Estimates, from a fitted model

# ML-estimated longitudinal sound velocity [km/s]; ML-estimated shear modulus [GPa]; ML-estimated α_L [10⁻⁶/K]; ML-estimated formation enthalpy [eV/atom]; ML-estimated thermal conductivity [W/(m K)]
Nb<sub>2</sub>Mg<sub>2</sub>Tb<sub>2</sub>SiO<sub>12</sub>, 6.5 69 7.9 -3.31 1.7
Zr2Cr2Te6O19, 4.18 37.3 12 -1.88 1.5
Dy2Mn2Ni2Se4S3, 4.22 31.6 12 -1.22 1.6
K<sub>8</sub>Zn<sub>16.41</sub>Ag<sub>1.59</sub>Sb<sub>28</sub>, 3.36 18.5 19 -0.25 1.2
Mg2SiS4, 6.4 32.6 12 -1.37 2.5
K<sub>8</sub>Zn<sub>15.8</sub>Cu<sub>2.2</sub>Sb<sub>28</sub>, 3.40 18.8 19 -0.27 1.6
Hg<sub>2</sub>TiBaTe<sub>2</sub>O<sub>10</sub>, 4.28 35.6 10 -1.74 0.9
Zn<sub>0.01</sub>Cd<sub>1.99</sub>B<sub>2</sub>O<sub>5</sub>, 5.3 33.7 9 -2.11 3.7
W<sub>2</sub>O<sub>3</sub>, 5.6 106 5.8 -1.71 15
PrP<sub>2</sub>Pt<sub>2</sub>, 4.51 60 13 -1.09 15
Rb<sub>2</sub>NaP<sub>7</sub> [P2<sub>1</sub>/c, #14], 3.33 8.8 30 -0.45 1.1
B4N, 14.6 210 5.6 -0.45 100
K<sub>2</sub>GeCr<sub>2</sub>O<sub>8</sub>, 4.31 18.0 22 -2.00 1.9
W<sub>6</sub>LaSe<sub>8</sub>, 3.57 37.5 11 -0.68 1.5
Ag<sub>0.18</sub>HfSe<sub>1.8</sub>S<sub>0.2</sub>, 3.57 26.0 10 -1.37 1.0
Li<sub>4</sub>GeSe<sub>4</sub> [Pnma, #62], 3.63 14.9 19 -1.09 1.7
VYbSr<sub>2</sub>O<sub>6</sub>, 5.9 56 7.9 -3.34 2.9
BaIrSb, 3.53 28.0 11 -0.73 5.6
Cu<sub>2.98</sub>Ag<sub>0.02</sub>SbSe<sub>4</sub> [I-42m, #121], 3.95 22.1 10 -0.23 2.6
FeZr<sub>5</sub>Sb<sub>2</sub>, 5.1 62 10 -0.66 6.9
Ni<sub>6</sub>Fe<sub>5</sub>Pr<sub>2</sub>La<sub>3</sub>O<sub>21</sub>, 6.4 69 11 -2.30 3.7